Properties predicted by machine learning for real and hypothetical materials (not calculations).

We ran ML-r2SCAN+rVV10 shifted to the HSE06 gap on RbAuUSe3 in Cmcm and found that its birefringence at 589 nm is 0.58.
When cesium rubidium scandium fluoride (CsRbSc$_2$F$_8$) in No. 85 is calculated with ML-r2SCAN+rVV10 shifted to the HSE06 gap, the birefringence at 589 nm is 0.0217.
We ran ML-r2SCAN+rVV10 shifted to the HSE06 gap on C4H6HgN8S2 in P21/c and found that its birefringence at 589 nm is 0.26.
When BAuO$_2$ in No. 194 is calculated with ML-r2SCAN shifted to the HSE06 gap, the birefringence at 589 nm is 0.49.
When Li2ZrSe3 in C2/m is calculated with ML-r2SCAN shifted to the HSE06 gap, the birefringence at 589 nm is 0.41.
We ran ML-r2SCAN shifted to the HSE06 gap on cesium cadmium zirconium fluoride (CsCdZrF$_7$) in No. 63 and found that its birefringence at 589 nm is 0.0111.
We ran ML-r2SCAN+rVV10 shifted to the HSE06 gap on Ge$_{14}$H$_{12}$FeO$_7$ in No. 46 and found that its birefringence at 589 nm is 0.079.
We ran ML-r2SCAN shifted to the HSE06 gap on CaPt$_4$Sr$_6$ intermetallic in No. 15 and found that its birefringence at 589 nm is 0.239.
We ran ML-r2SCAN shifted to the HSE06 gap on GeCuO$_2$ in No. 12 and found that its birefringence at 589 nm is 0.45.
When sodium gallium tin oxide (NaGaSn$_3$O$_8$) in No. 8 is calculated with ML-r2SCAN shifted to the HSE06 gap, the birefringence at 589 nm is 0.039.
When magnesium indium nickel selenide (MgIn$_2$NiSe$_6$) in No. 1 is calculated with ML-r2SCAN shifted to the HSE06 gap, the birefringence at 589 nm is 0.78.
We ran ML-r2SCAN shifted to the HSE06 gap on GdYNb2Sb2O13 in I-4m2 and found that its birefringence at 589 nm is 0.070.
We ran ML-r2SCAN+rVV10 shifted to the HSE06 gap on K4Th3Te10Au4 in P-3m1 and found that its birefringence at 589 nm is 0.45.
When BTeF in No. 38 is calculated with ML-r2SCAN+rVV10 shifted to the HSE06 gap, the birefringence at 589 nm is 1.25.
We ran ML-r2SCAN+rVV10 shifted to the HSE06 gap on Zn(S3)2 in P21/c and found that its birefringence at 589 nm is 0.38.
We ran ML-r2SCAN shifted to the HSE06 gap on NH$_4$HfSnF$_7$ in No. 53 and found that its birefringence at 589 nm is 0.026.
When potassium indium vanadium chloride (K$_2$InVCl$_6$) in No. 2 is calculated with ML-r2SCAN+U shifted to the HSE06 gap, the birefringence at 589 nm is 0.34.
When K2LiTaSe4 in Fddd is calculated with ML-r2SCAN+rVV10 shifted to the HSE06 gap, the birefringence at 589 nm is 0.087.
We ran ML-r2SCAN+rVV10 shifted to the HSE06 gap on GaSbSe$_4$ in No. 14 and found that its birefringence at 589 nm is 0.52.
We ran ML-r2SCAN shifted to the HSE06 gap on Sr$_2$PbO$_2$Se$_2$ in No. 12 and found that its birefringence at 589 nm is 0.84.
When Na$_4$SrHf$_3$Si$_3$RuO$_{18}$ in No. 2 is calculated with ML-r2SCAN shifted to the HSE06 gap, the birefringence at 589 nm is 0.50.
When strontium scandium chloride (Sr$_2$ScCl$_7$) in No. 4 is calculated with ML-r2SCAN+rVV10 shifted to the HSE06 gap, the birefringence at 589 nm is 0.0215.
When Sb$_3$PO$_7$ in No. 230 is calculated with ML-r2SCAN shifted to the HSE06 gap, the birefringence at 589 nm is 0.030.
We ran ML-r2SCAN+rVV10 shifted to the HSE06 gap on Co$_3$Te$_2$F$_2$ in No. 62 and found that its birefringence at 589 nm is 0.91.
When Ag$_2$SbLaS$_4$ in No. 8 is calculated with ML-r2SCAN shifted to the HSE06 gap, the birefringence at 589 nm is 0.45.
We ran ML-r2SCAN+U shifted to the HSE06 gap on CuSe2O7 in C2/c and found that its birefringence at 589 nm is 0.080.
We ran ML-r2SCAN+rVV10 shifted to the HSE06 gap on C$_{20}$H$_{14}$CdO$_{10}$ in No. 2 and found that its birefringence at 589 nm is 0.59.
We ran ML-r2SCAN+U shifted to the HSE06 gap on V5Ga2Co2Te2O21 in C2/c and found that its birefringence at 589 nm is 0.142.
We ran ML-r2SCAN+rVV10 shifted to the HSE06 gap on Ge$_{10}$B$_{13}$Cl$_2$YO$_4$ in No. 2 and found that its birefringence at 589 nm is 0.56.
We ran ML-r2SCAN+rVV10 shifted to the HSE06 gap on C$_8$H$_6$Br$_2$HgAl$_4$ in No. 5 and found that its birefringence at 589 nm is 0.180.
When cesium lithium lead selenide (CsLiPbSe$_3$) in No. 194 is calculated with ML-r2SCAN shifted to the HSE06 gap, the birefringence at 589 nm is 0.49.
We ran ML-r2SCAN shifted to the HSE06 gap on SiIrO$_5$ in No. 2 and found that its birefringence at 589 nm is 1.68.